Ge channel with an a-Hf0.6Ga0.4O1.8 dielectric
functional: ML-r²SCAN with hybrid band edges
remark: a learned potential made the glass; this method failed a lab check
electron barrier height: 2.08 eV

hexagonal Tl2AgCaBr5 (space group #186)
functional: ML-r²SCAN+rVV10
effective mass of a hole (m*h): 2.09 m_e

tetragonal ordered GaSb0.5P0.5 (space group #115), temperature: 300
functional: ML-r²SCAN+rVV10
average LTC at 300 K excluding isotope scattering, from r2SCAN Boltzmann transport calculations: 30.0 W/m-K

P-3m1 MgAl2C2(0001)/P4/nbm BaAl2Te4(100) heterostructure
functional: ML-r²SCAN+rVV10 with HSE06 band edges
valence-band offset (film minus the substrate): 1.63 eV

amorphous Hf93Mo7 oxide
functional: ML-r²SCAN+rVV10
remark: a learned potential made the glass
mass density ρm: 9.13 g/cm^3

Ta2Co/diamond(110) interface
functional: ML-r2SCAN
specific interfacial energy: 3.53 J m⁻²

P63/mmc Ti2AlN(0001) on Fm-3m PrN(100)
functional: ML-r²SCAN+rVV10
remark: this method failed a lab check
work of separation: 2.69 J m⁻²

NbSe2/1L-MoTe2
functional: ML-r²SCAN+rVV10 with HSE06 band edges
remark: this method failed a lab check
Schottky barrier Φn: 1.37 eV

amorphous aluminum silicon oxynitride (Si/(Al+Si) = 0.32, N/(N+O) = 0.2)
functional: ML-r2SCAN
remark: a learned potential made the glass
static dielectric constant: 7.9

amorphous Ga0.13Ge0.51Sb0.04S0.32
functional: ML-r²SCAN+D3
remark: a learned potential made the glass
formation energy: -0.19 eV/atom

Ba4Ag2SbAsS2 (space group P21212)
functional: ML-r²SCAN+rVV10
heat of formation: -1.45 eV/atom

tetragonal ordered In0.4Al0.6As (space group #119), As–Al antisite pair, charge: 0
functional: ML-r²SCAN+rVV10
energy cost of swapping two nearby atoms: 2.61 eV